Formula  Symmetry  Theory  Estimated VBM–CBM gap [eV]
KMnSn3Mo4O19  P21/c  ML-r2SCAN+U  0.97
La4ZrSi3  P-31m, #162  ML-DFT (PBEsol)  0.00
Ta2Ga2Co4Ni3Pt8  C2, #5  ML-r2SCAN meta-GGA  0.00
Zr5Al  Cmmm, #65  ML-r2SCAN meta-GGA  0.00
Si2NbFe3  P4/mmm, #123  ML-r2SCAN meta-GGA  0.00
Ni2Mo2Pd3Ru  P4/mmm  ML-revTPSS  0.00
Y6Rh2Sn  Immm, #71  ML-r2SCAN meta-GGA  0.00
Ba2Ra2Al3Ge  I4/mmm  ML-r2SCAN meta-GGA  0.00